Machine-learning estimates, not calculations

At the estimated r2SCAN+rVV10 level, monoclinic In6S7(001)/trigonal SrMg2N2(10-11) shows a W_sep of 0.5 J/m^2.
According to estimated r2SCAN+rVV10, orthorhombic YGe(001)/B1 HoS(100) has a W_sep of 1.18 J/m^2.
According to estimated r2SCAN+rVV10, face-centered cubic Al(110)/hexagonal TaSi2(10-11) has a W_sep of 2.38 J/m^2.
According to estimated r2SCAN+rVV10, orthorhombic NiGe(001)/orthorhombic CaTiO3(010) (remark: this method failed a lab check: work of separation) has a W_sep of 0.97 J/m^2.
According to estimated r2SCAN+rVV10, R-3c TeO3(0001) on Fm-3m Rb2Se(111) has a W_sep of 0.84 J/m^2.
At the estimated r2SCAN+rVV10 level, cubic LaCd(100)/orthorhombic InGaN2(010) [wurtzite (10-10)] (remark: this method failed a lab check: work of separation) shows a W_sep of 2.64 J/m^2.
At the estimated r2SCAN+rVV10 level, cubic ZrN(100)/cubic ScSb(100) shows a W_sep of 1.25 J/m^2.
At the estimated r2SCAN+rVV10 level, tetragonal BaNb4O6(001)/tetragonal TiSb2(110) shows a W_sep of 1.08 J/m^2.
At the estimated r2SCAN+rVV10 level, thortveitite-type In2Si2O7(010)/NaCl-type KH(110) shows a W_sep of 1.53 J/m^2.
According to estimated r2SCAN+rVV10, cubic YZn(110)/monoclinic CuAl(001) has a W_sep of 2.76 J/m^2.
According to estimated r2SCAN+rVV10, MgCu2-type ZrW2(110)/trigonal CaMg2As2(0001) (remark: this method failed a lab check: work of separation) has a W_sep of 2.21 J/m^2.
At the estimated r2SCAN+rVV10 level, Sr(111)/B-terminated aluminium diboride-structured YB2(0001) (remark: this method has passed no lab check, and failed one on pairs that react) shows a W_sep of 3.23 J/m^2.
At the estimated r2SCAN+rVV10 level, orthorhombic AgCuS(100)/orthorhombic Rb2Se3(110) shows a W_sep of 0.57 J/m^2.
According to estimated r2SCAN+rVV10, tetragonal KAgO(101)/cubic BaF2(110) has a W_sep of 0.51 J/m^2.
According to estimated r2SCAN+rVV10, hexagonal CaAgP(10-10)/InSe(0001) (P-6m2) has a W_sep of 0.64 J/m^2.
According to estimated r2SCAN+rVV10, full-Heusler Co2MnSn(100)/C49 ZrSi2(010) has a W_sep of 4.4 J/m^2.